# Approximate values from a learned model for real and hypothetical materials

[ML-DFT (r2SCAN)] orthorhombic Ba3Hf2O7 [Fmm2, No. 42], calculated at 300 K: frequency below which heat is carried (90%) = 259 cm-1
[ML-DFT (r2SCAN)] hexagonal Zn8FeNiAu [P6/mmm, No. 191]: lowest plasma frequency = 3.25 eV